Surrogate-model predictions for known or invented materials

- BiSb2O6F (P21/c): ML-r2SCAN+rVV10 formation energy -1.67 eV/atom
- intermetallic KCu<sub>4</sub>Bi<sub>3</sub> (101) surface (#123): ML-DFT-r2SCAN work function 3.44 eV
- intermetallic Ti<sub>6</sub>Co<sub>7</sub> (#166): ML-DFT-r2SCAN shear modulus 73 GPa
- AlSb<sub>0.125</sub>As<sub>0.875</sub>/AlSb<sub>0.0625</sub>As<sub>0.9375</sub> heterostructure on AlP(110): ML-HSE06 with spin–orbit coupling (remark: this method failed a lab check) electron barrier from the first layer into the second 0.06 eV
- amorphous Al<sub>0.9</sub>Si<sub>0.1</sub>N<sub>1.03</sub>/gallium arsenide stack: ML-r2SCAN with hybrid band edges (remark: a learned potential made the glass; this method failed a lab check) electron barrier 1.20 eV
- silver cobalt sulfide AgCoS<sub>2</sub> (#164): ML-DFT-HSE06 estimated band gap 1.21 eV
- Si-Sr-O-N glass (cation ratio Si:Sr = 98:2, N/(N+O) = 0.27): ML-DFT-r2SCAN (remark: a learned potential made the glass) estimated gap with tail states 3.67 eV
- iron scandium oxide Fe<sub>3</sub>ScO<sub>6</sub> (#148), N<sub>O</sub>, at the chemical potential limit most favorable to the defect: ML-r2SCAN with HSE06 band edges (remark: further charges may be stable) formation energy with Fermi level in mid gap 2.86 eV
- C<sub>8</sub>H<sub>20</sub>N<sub>6</sub>S<sub>2</sub> (010) surface (#9): ML-DFT-r2SCAN ionization potential 5.13 eV
- TcGa₂Sn (P2₁/c): ML-DFT-r2SCAN mean lattice thermal conductivity with one isotope of each element at 300 K by the Boltzmann equation in r2SCAN 3.7 W/(m K)
- Ta-Te-O-N glass (cation ratio Ta:Te = 62:38, N/(N+O) = 0.11): ML-DFT-r2SCAN (remark: a learned potential made the glass) estimated gap with tail states 2.64 eV
- silicon(110) covered by Nb<sub>3</sub>Te, with interfacial Be: ML-DFT-r2SCAN interface energy 0.42 J/m²
- Ca<sub>2</sub>Co<sub>2</sub>AsPC (#111): ML-DFT-r2SCAN formation energy -0.62 eV/atom
- lithium tungsten oxide Li<sub>4</sub>WO<sub>5</sub> (#2): ML-DFT-HSE06 electronic permittivity 3.56
- aluminum strontium yttrium oxide glass (Sr/(Al+Sr+Y) = 0.12, Y/(Al+Sr+Y) = 0.09): ML-r2SCAN+rVV10 (remark: a learned potential made the glass) density 3.49 g/cm³
- Ag16MgCd7Si8S32 (Cm): ML-DFT-r2SCAN electron effective mass 0.250 m_e